Estimated by a model fitted to DFT

3C-SiC (F$\bar{4}$3m), pair made of beryllium at the silicon position and zinc at the silicon position (BeSi–ZnSi); ML-estimated HSE06 hybrid DFT; binding energy (positive if they attract) (between neutral defects) 0.48 eV
β-Ga2O3 (C2/m), P on O's site next to Zn on Ga's site; estimated HSE06 hybrid DFT (remark: shallow levels aren't counted); transition level above valence band (0/-1) 3 eV
zinc-blende GaAs (F-43m), Te on As's site next to interstitial Cu; surrogate HSE06 hybrid DFT; binding energy (positive if they attract) (Te_As(+1) + Cu_i(-1) → Te_As–Cu_i(0)) 0.54 eV
Rh (Fm$\bar{3}$m), vacancy-assisted diffusion of substitutional vanadium on rhodium sites, fcc; ML-estimated r2SCAN meta-GGA; migration barrier 1.64 eV